Machine-learning estimates, not calculations

ML-predicted r2SCAN+rVV10 predicts that trinickel silicide (110)/SrGa4(101) has a work of interfacial separation of 3.5 J/m².
ML-predicted r2SCAN+rVV10 predicts that I41md NbP(001) on Fm-3m Cu(100) has a work of interfacial separation of 3.63 J/m².
ML-predicted r2SCAN+rVV10 predicts that platinum silicide (210) (MnP type) covered by silver(111) (remark: this method has passed no lab check, and failed one on pairs that react) has a work of separation (WoS) of 1.96 J/m².
ML-predicted r2SCAN+rVV10 gives cesium auride (110)/gallium antimonide (100) a work of interfacial separation of 0.74 J/m².
ML-predicted r2SCAN+rVV10 predicts that molybdenum(111)/Ru7B3(0001) has a work of interfacial separation of 5.64 J/m².
ML-predicted r2SCAN+rVV10 gives cubic carbon(100)/cobalt sulfarsenide (100) a work of interfacial separation of 3.52 J/m².
ML-predicted r2SCAN+rVV10 gives Co2FeAl(100)/Y3Ge5(011) a work of interfacial separation of 3.79 J/m².
ML-predicted r2SCAN+rVV10 gives P63/m Si3N4(10-10) on P63/mmc AgCoO2(0001) a work of interfacial separation of 1.76 J/m².